| formula | theory | remark | result |
|---|---|---|---|
| TiN (100) deposited on AlAs (110) | ML-r2SCAN+rVV10 with HSE06 band edges | this method failed a lab check | Φ_Bn 0.95 eV |
| monolayer PdSe2 on Ag(110) | ML-r2SCAN+rVV10 | - | work of adhesion W_adh for rigid separation 1.00 J m⁻² |